A fitted model's guesses for known or invented materials:

With ML-DFT-r2SCAN, we obtain for a-Si0.77La0.15B0.08O1.54N0.23 (remark: a learned potential made the glass) a static dielectric constant of 7.0.

Calculations on Zr60Ni40 metallic glass (2.102 g/cc) with ML-DFT-r2SCAN (remark: a learned potential made the glass) yield a static dielectric constant of 17.